Estimates for ideal, clean interfaces

an IrGe4(10-10) [P3_121]/Nb2AlC(0001) [P6_3/mmc] junction was studied in ML-r²SCAN+rVV10, where its work of separation equals 4 J/m². Within ML-r²SCAN+rVV10, a CoPt(101) [P4/mmm]/SrV2O6(100) [Pnma] junction (remark: this method failed a lab check: work of separation) is found to have a work of separation of 0.5 J/m². a V(110) [Im-3m]/KBr(110) [Fm-3m] junction was studied in ML-r²SCAN+rVV10 (remark: this method failed a lab check: work of separation), where its work of separation equals 0.5 J/m². a CoSn2(110) [I4/mcm]/Ta(110) [Im-3m] junction was studied in ML-r²SCAN+rVV10, where its work of separation equals 3.5 J/m². a CoSn2(100) [I4/mcm]/SrF2(111) [Fm-3m] junction was studied in ML-r²SCAN+rVV10 (remark: this method failed a lab check: work of separation), where its work of separation equals 0.3 J/m². a MoGe2(100) [Pnma]/HfGeO4(001) [I4_1/a] junction was studied in ML-r²SCAN+rVV10 (remark: this method failed a lab check: work of separation), where its work of separation equals 0.7 J/m². a Ta5N6(0001) [P6_3/mcm]/Ru(0001) [P6_3/mmc] junction was studied in ML-r²SCAN+rVV10, where its work of separation equals 2.8 J/m². a HfGeTe4(010) [Cmc2_1]/RbHoO2(10-11) [R-3m] junction was studied in ML-r²SCAN+rVV10, where its work of separation equals 0.4 J/m². Within ML-r²SCAN+rVV10, a W(110) [Pm-3n]/NbTe4(100) [P4/mcc] junction is found to have a work of separation of 2.3 J/m². Within ML-r²SCAN+rVV10, Pmmn Cu3Ge(001) on P63/mmc Ru(10-11) is found to have a work of separation of 3.7 J/m². Within ML-r²SCAN+rVV10, a HfC(100) [Fm-3m]/MgAl2C2(10-11) [P-3m1] junction (remark: this method failed a lab check: work of separation) is found to have a work of separation of 2.4 J/m². an InSb(100) [F-43m]/Ca3SiO(100) [Pnma] junction was studied in ML-r²SCAN+rVV10, where its work of separation equals 1.3 J/m². Within ML-r²SCAN+rVV10, a Nb3Te(100) [Pm-3n]/V3Ge(100) [Pm-3n] junction is found to have a work of separation of 3.9 J/m². Within ML-r²SCAN+rVV10, a ScPt(110) [Pm-3m]/Ir2Si(100) [Pnma] junction is found to have a work of separation of 3.9 J/m². a Bi(0001) [R-3m]/TaC(100) [Fm-3m] junction was studied in ML-r²SCAN+rVV10, where its work of separation equals 0.8 J/m². a PdCoO2(0001) [R-3m]/Pt3Si(11-1) [C2/m] junction was studied in ML-r²SCAN+rVV10, where its work of separation equals 4.6 J/m². Within ML-r²SCAN+rVV10, a V6Si5(010) [Ibam]/SiO2(110) [I-42d] junction (remark: this method failed a lab check: work of separation) is found to have a work of separation of 1.8 J/m². a MgAg(100) [Pm-3m]/MoP2(010) [Cmc2_1] junction was studied in ML-r²SCAN+rVV10, where its work of separation equals 2 J/m². Within ML-r²SCAN+rVV10, Fd-3m C(100) on Fm-3m KI(100) is found to have a work of separation of 0.6 J/m². Within ML-r²SCAN+rVV10, a BaAu2P4(001) [Fddd]/KNdTe2(10-14) [R-3m] junction is found to have a work of separation of 0.6 J/m². a B13C2(0001) [R-3m]/Pt(111) [Fm-3m] junction was studied in ML-r²SCAN+rVV10, where its work of separation equals 5 J/m². Within ML-r²SCAN+rVV10, Fm-3m ZrB12(110) on P42/mnm GeO2(100) (remark: this method failed a lab check: work of separation) is found to have a work of separation of 2.7 J/m². Within ML-r²SCAN+rVV10, a SrAg5(0001) [P6/mmm]/NiSi2(111) [Fm-3m] junction is found to have a work of separation of 2 J/m². a Mo(100) [Im-3m]/Mo2C(010) [Pbcn] junction was studied in ML-r²SCAN+rVV10, where its work of separation equals 4.9 J/m². Within ML-r²SCAN+rVV10, Co(0001) on CoSi2(111) (fluorite structure) (remark: this method has passed no lab check, and failed one on pairs that react) is found to have a work of separation of 3.9 J/m². a Ti3B4(001) [Immm]/Ta2O5(111) [C2/c] junction was studied in ML-r²SCAN+rVV10 (remark: this method failed a lab check: work of separation), where its work of separation equals 2.7 J/m². Within ML-r²SCAN+rVV10, a BaBiO3(10-1) [C2/m]/CaCl2(010) [Pnnm] junction is found to have a work of separation of 0.8 J/m². a Ge(100) [Fd-3m]/Sr2Nb2O7(010) [Cmc2_1] junction was studied in ML-r²SCAN+rVV10, where its work of separation equals 0.5 J/m². Within ML-r²SCAN+rVV10, Mo(110)/V-terminated V3Si(111) (A15 structure) (remark: this method has passed no lab check, and failed one on pairs that react) is found to have a work of separation of 4.8 J/m². Pm-3m Fe4N(111) on Pnma NdGaO3(110) was studied in ML-r²SCAN+rVV10 (remark: this method failed a lab check: work of separation), where its work of separation equals 2.2 J/m². P63/mmc Zn(0001) on F-43m GaAs(110) was studied in ML-r²SCAN+rVV10 (remark: this method failed a lab check: work of separation), where its work of separation equals 0.6 J/m². a Zr2Se(110) [Pnnm]/Zr5Te6(11-20) [P-3m1] junction was studied in ML-r²SCAN+rVV10, where its work of separation equals 2.3 J/m².